Estimated by a model fitted to DFT

ML-estimated HSE06 predicts that Hf at an interstitial site paired with the K-on-Hf substitution at nearest-neighbour distance in polar orthorhombic HfO2 (remark: shallow levels aren't counted) has a -3/-4 ionization level above the VBM of 5.62 eV.
ML-HSE06 predicts that one N atom in place of a host O atom and an interstitial Cl atom on neighbouring sites in θ-Al2O3 (remark: shallow levels aren't counted) has a ε(0/-1) above the valence band maximum of 3.77 eV.
ML-HSE06 gives B substituting for Ga directly beside one Te atom in place of a host O atom in beta-Ga2O3 (C2/m) (remark: shallow levels aren't counted) a +4/+2 thermodynamic level (from VBM) of 1.04 eV.